Output of a DFT surrogate for known or invented materials

Cr2V4O13 (P2_1/c)
functional: ML-r²SCAN+U
distance to the next conduction band of its spin: 0.00 eV

Ag2Co3Ge3O12 (C2/c)
functional: ML-r²SCAN+U
distance to the next conduction band of its spin: 0.01 eV

BaMnAsF (P4/nmm)
functional: ML-r²SCAN
distance to the next conduction band of its spin: 0.00 eV

Ra2NiTe4O10F2 (P-1)
functional: ML-r²SCAN+U
distance to the next conduction band of its spin: 0.08 eV

AgMoF6 (F-43m)
functional: ML-r²SCAN
distance to the next conduction band of its spin: 0.01 eV

Rb3Sr2NpO6 (C2/m)
functional: ML-r²SCAN
distance to the next conduction band of its spin: 0.03 eV

Mn4Si5O15 (P-1)
functional: ML-r²SCAN+U
distance to the next conduction band of its spin: 0.07 eV

MnFeVF6 (C2)
functional: ML-r²SCAN+U
distance to the next conduction band of its spin: 0.67 eV

Y3MnGaS7 (P6_3)
functional: ML-r²SCAN
distance to the next conduction band of its spin: 0.02 eV

KNi2Pd2F9 (I4/mmm)
functional: ML-r²SCAN+rVV10
distance to the next conduction band of its spin: 0.11 eV

VOCl (Pmmn)
functional: ML-r²SCAN+U
distance to the next conduction band of its spin: 0.04 eV

Mg2Ni2Ta2O9 (P-3c1)
functional: ML-r²SCAN+U
distance to the next conduction band of its spin: 0.01 eV